{"compound": "TiO2-terminated cubic perovskite-structured BaTiO₃(001) covered by Sb(0001)", "method": "ML-r2SCAN+rVV10 with HSE06 band edges", "electron barrier height [eV]": 0.55}
{"compound": "Li-terminated γ-LiAlO2-structured LiAlO₂(101) covered by In(101)", "method": "ML-r2SCAN+rVV10 with HSE06 band edges", "electron barrier height [eV]": 2.37}
{"compound": "In₂O₃(110) (bixbyite type) covered by Nb(110)", "method": "ML-r2SCAN+rVV10 with HSE06 band edges", "electron barrier height [eV]": -0.58}
{"compound": "γ-LiAlO2-structured LiAlO₂(100) covered by Pd(001)", "method": "ML-r2SCAN+rVV10 with HSE06 band edges", "electron barrier height [eV]": 2.80}
{"compound": "M′-fergusonite-structured YTaO₄(010) covered by Rh(001)", "method": "ML-r2SCAN+rVV10 with HSE06 band edges", "electron barrier height [eV]": 1.57}
{"compound": "Zr-terminated orthorhombic perovskite-structured SrZrO₃(101) covered by V(110)", "method": "ML-r2SCAN+rVV10 with HSE06 band edges", "electron barrier height [eV]": 1.25}
{"compound": "BaO-terminated cubic perovskite-structured BaZrO₃(001) covered by W(110)", "method": "ML-r2SCAN+rVV10 with HSE06 band edges", "electron barrier height [eV]": 0.88}
{"compound": "rock salt-structured BaO(001) covered by CuAu(101)", "method": "ML-r2SCAN+rVV10 with HSE06 band edges", "electron barrier height [eV]": 1.97}